Estimated by a model fitted to DFT

We ran ML-predicted DFT-HSE06 on Co in an interstitial position neighboring C incorporated on the O sublattice (Co$_{\mathrm{i}}$–C$_{\mathrm{O}}$) in monoclinic hafnia (P2$_1$/c) and found that its binding energy E$_b$ for C$_{\mathrm{O}}$[−2] + Co$_{\mathrm{i}}$[+1] ⇌ (C$_{\mathrm{O}}$–Co$_{\mathrm{i}}$)[−1] (> 0 is attractive) is 1.45 eV.
We ran surrogate DFT-HSE06 on Mn in an interstitial position neighboring Ge incorporated on the Al sublattice (Mn$_{\mathrm{i}}$–Ge$_{\mathrm{Al}}$) in 2H-aluminum nitride and found that its binding energy E$_b$ for neutral defects (> 0 is attractive) is 1.12 eV.
When Sb incorporated on the Si sublattice neighboring S incorporated on the Ge sublattice (SbSi–SGe) in zinc-blende Si$_{0.5}$Ge$_{0.5}$ (an ordered alloy) is calculated with ML-predicted DFT-HSE06, the binding energy E$_b$ for S$_{\mathrm{Ge}}$[0] + Sb$_{\mathrm{Si}}$[+1] ⇌ (S$_{\mathrm{Ge}}$–Sb$_{\mathrm{Si}}$)[+1] (> 0 is attractive) is 1.05 eV.
When Se incorporated on the O sublattice neighboring Cl incorporated on the O sublattice (SeO–ClO) in β-gallium(III) oxide (C2/m) is calculated with ML-estimated DFT-HSE06, the binding energy E$_b$ for Cl$_{\mathrm{O}}$[+1] + Se$_{\mathrm{O}}$[0] ⇌ (Cl$_{\mathrm{O}}$–Se$_{\mathrm{O}}$)[+1] (> 0 is attractive) is 0.04 eV.
We ran ML-predicted DFT-HSE06 on Al on Si's site next to As on C's site in 3C-SiC (F-43m) and found that its binding energy E$_b$ for Al$_{\mathrm{Si}}$[0] + As$_{\mathrm{C}}$[+1] ⇌ (Al$_{\mathrm{Si}}$–As$_{\mathrm{C}}$)[+1] (> 0 is attractive) is 0.38 eV.
When a substitutional S impurity neighboring a substitutional Pd impurity (SSi–PdSi) in diamond cubic silicon (Fd-3m) is calculated with ML-predicted DFT-HSE06, the binding energy E$_b$ for Pd$_{\mathrm{Si}}$[0] + S$_{\mathrm{Si}}$[+1] ⇌ (Pd$_{\mathrm{Si}}$–S$_{\mathrm{Si}}$)[+1] (> 0 is attractive) is 1.54 eV.
We ran surrogate DFT-HSE06 on Ga on As's site next to Sb on Ga's site in zinc-blende GaAs (F-43m) and found that its binding energy E$_b$ for Fermi level at the conduction band minimum (> 0 is attractive) is 1.84 eV.
We ran ML-estimated DFT-HSE06 on Co in an interstitial position neighboring Y incorporated on the In sublattice (Co$_{\mathrm{i}}$–Y$_{\mathrm{In}}$) in bixbyite indium(III) oxide and found that its binding energy E$_b$ for Y$_{\mathrm{In}}$[0] + Co$_{\mathrm{i}}$[+3] ⇌ (Y$_{\mathrm{In}}$–Co$_{\mathrm{i}}$)[+3] (> 0 is attractive) is 0.11 eV.